# Learned estimates of DFT results for real and hypothetical materials

Compound, Symmetry, System, Theory, Remark, Result
Hf₄AuZn₃, "Pmm2, orthorhombic", -, ML-r²SCAN, -, plasma frequency 3.63 eV
RbCs2VCl5, Immm, -, ML-HSE06, -, predicted band gap 3.98 eV
Y₂HoSe₃F₃, "C2/c, monoclinic", "F and Se on each other's sites, charge: 0", ML-r²SCAN, -, energy to exchange two nearby atoms 2.14 eV
Nb₃Ir gate electrode on amorphous Al₂O₃, -, -, ML-r²SCAN, a learned potential made the glass; this method failed a lab check, effective work function 3.94 eV
Fm-3m Li2Te(111) on Pm-3m Mg3NF3(100), -, -, ML-r2SCAN+rVV10, this method failed a lab check, work of separation 0.66 J/m²
a-Zn₀.₇₉Ti₀.₂₁O₁.₂₁, -, -, ML-r²SCAN, a learned potential made the glass, static dielectric constant 16.1
Ca4CuNi3Si8O24, C2, -, ML-r2SCAN+U, -, bulk modulus 130 GPa
"TiBa₃ gate electrode on amorphous HfO₂, interfacial oxygen 4.5 nm⁻²", -, -, ML-r²SCAN, a learned potential made the glass, unrelaxed work of separation 2.85 J/m²
Fm-3m CaSe(100) on Fddd Ag2SO4(001), -, -, ML-r2SCAN+rVV10 with HSE06 band edges, -, valence offset (film less substrate) 1.34 eV
Ag₄Be₃Bi, "P4/nmm, tetragonal", (113) slab, ML-RPBE, -, adsorption energy of S by RPBE -1.24 eV
TiSi(110)/MnO(100) Schottky contact, -, -, ML-r2SCAN+rVV10 with HSE06 band edges, this method failed a lab check, electron barrier 1.14 eV
a-Ge₀.₄₇As₀.₀₇Te₀.₂₆Se₀.₂, -, -, ML-r2SCAN+D3, a learned potential made the glass, formation energy 0.01 eV/atom
AuErS2, Cc, -, ML-r²SCAN, without LO-TO splitting, highest zone-center phonon frequency 364 cm⁻¹
SrCdS₂, "Pnma, orthorhombic", "neutral strontium vacancy, Sr-rich", ML-r2SCAN+rVV10, -, formation energy 7.10 eV
C3Li9Cl3MnN2O2, Pca21, -, ML-r2SCAN+U+rVV10, -, bulk modulus 35.5 GPa
Co₀.₃₇Fe₀.₃₄Si₀.₁B₀.₁₉ amorphous alloy, -, -, ML-r²SCAN, a learned potential made the glass; the modulus is about 15% above a fully relaxed glass's, Young's modulus 183 GPa